Values estimated by a neural network for possibly hypothetical materials (not calculations)

Cs2SnAs2 [Ibam] (at 300 K) was studied in ML-r²SCAN+rVV10, where its isotopically pure lattice thermal conductivity equals 0.75 W/(m K). the a-Si0.7Al0.3O1.59N0.18–1L-MoS2 interface was studied in ML-r²SCAN with hybrid band edges (remark: a learned potential made the glass; this method failed a lab check), where its electron barrier equals 2.75 eV. Within ML-r²SCAN+rVV10 with HSE06 band edges, the perovskite YScO3(001)/cubic NaBr(100) interface is found to have a valence offset (film less substrate) of 0.79 eV. Within ML-r²SCAN+U, with HSE06's ε∞, K7Mo3O13 [#1] is found to have a static dielectric constant of 6.8. the ZnZrBr6 (100) surface [#225] was studied in ML-r²SCAN, where its ionization potential equals 7.29 eV. the orthorhombic LaInO3(001)/tetragonal CuInS2(110) interface was studied in ML-r²SCAN+rVV10 with HSE06 band edges, where its valence offset (film less substrate) equals -1.62 eV. Within ML-r²SCAN, Mg8PdIn2 [Cmm2] is found to have a predicted band gap of 0.00 eV. Within ML-r²SCAN, amorphous SiO2/HfO2 with a mixed-oxide dipole layer (75% W, 25% Yb) (remark: a learned potential made the glass; this method failed a lab check; the HfO2 is largely crystalline) is found to have a threshold shift of -0.144 V. Within ML-r²SCAN+rVV10, AuZnTe2 [P42/m] is found to have a hole mass of 0.76 m_e. Si0.42B0.41Sc0.17O0.946N0.509 glass was studied in ML-r²SCAN+rVV10 (remark: a learned potential made the glass), where its density equals 2.58 g/cm³. Within ML-r²SCAN+rVV10, LaBr2H [#11] is found to have a hole mass of 2.19 m_e. RbBa2PuO6 [#14] was studied in ML-r²SCAN+U, where its predicted band gap equals 2.28 eV. Within ML-r²SCAN+rVV10, rhombohedral Ti5Al2C3(0001) deposited on hexagonal CdSe(10-10) (remark: this method failed a lab check) is found to have a work of separation of 2.55 J/m². CaCeAlSiO6 [#146] was studied in ML-HSE06, where its electronic permittivity equals 3.74. Within ML-r²SCAN+rVV10, orthorhombic CaTiO3(010) deposited on cubic BaZrO3(100) (remark: this method failed a lab check) is found to have a work of separation of 2.93 J/m². Within ML-HSE06 with spin–orbit coupling, the Cd0.9375Hg0.0625S/In0.5Al0.5As0.25P0.75 heterojunction on a (110) InP substrate (remark: this method failed a lab check) is found to have a hole barrier from the first layer into the second of -0.91 eV. Within ML-r²SCAN with HSE06 band edges, a Si monovacancy in BeTa2SiO8 [#119] (in the growth that favours it most) (remark: further charges may be stable) is found to have a formation energy with Fermi level in mid gap of 4.62 eV. Within ML-HSE06+D3, AsTeI [#160] (remark: without LO-TO splitting) is found to have a highest zone-center phonon frequency of 229 cm⁻¹. Within an ML model of the study of adsorption in HSE06+D4 (starting from r²SCAN's structures), the LuYAl2O6 (120) surface [#26] is found to have an adsorption energy of OH by HSE06+D4 of 0.51 eV. the Ba3Sr4ReSn4 (105) surface [#71] was studied in ML-r²SCAN, where its work function equals 2.48 eV. Within ML-r²SCAN, Cs4Nb15O24 [#12] is found to have a formation energy of -2.52 eV per atom. Mn3Co2Ni4 [#139] was studied in ML-r²SCAN, where its predicted band gap equals 0.00 eV. Within ML-r²SCAN+rVV10, amorphous Co60Nb40 oxide (remark: a learned potential made the glass) is found to have a density of 4.97 g/cm³. Within ML-r²SCAN, the W impurity in Ta at T = 400 K is found to have a free energy of segregation to grain boundaries of -0.17 eV. a-HfO2 with a BeTi metal gate was studied in ML-r²SCAN (remark: a learned potential made the glass; this method failed a lab check), where its effective work function equals 3.58 eV. Mn in Al at 400 K was studied in ML-r²SCAN, where its free energy of segregation to grain boundaries equals -0.10 eV. N-ended Ta2N(−12−11) with an Os(0001) overlayer was studied in ML-r²SCAN+rVV10 (remark: this method failed a lab check), where its work of separation equals 4.23 J/m². Within an ML model of the study of adsorption in HSE06+D4 (starting from r²SCAN's structures), the (0001) facet of La3O3(BO3) [#147] is found to have an adsorption energy of OH by HSE06+D4 of 1.61 eV. Within ML-r²SCAN, the As–V exchange defect in VO(AsO4) [#19] (charge: 0) is found to have an energy to exchange two nearby atoms of 1.24 eV. an α-Pt2Si(112) contact to tetragonal Ga2AsP(100) [zincblende (110)] was studied in ML-r²SCAN+rVV10 with HSE06 band edges (remark: this method failed a lab check), where its electron barrier equals 1.02 eV. Within ML-r²SCAN+rVV10, Sr9Bi2Te6 [#206] is found to have a predicted band gap of 1.45 eV. La2BeSiO6 [#225] was studied in ML-r²SCAN (remark: without LO-TO splitting), where its highest zone-center phonon frequency equals 789 cm⁻¹.